formula & space group & functional & plasma energy ħω_p [eV] \\
\hline
TaZnGaAl & Pmmm & ML-r²SCAN & 6.3 \\
Ag$_3$Au$_{12}$Ir & P4/mmm & ML-r²SCAN & 5.7 \\
CoTi4N3 & P63/mmc & ML-r²SCAN & 2.8 \\
LaPt$_5$Sn$_3$ & Cmcm & ML-r²SCAN & 3.0 \\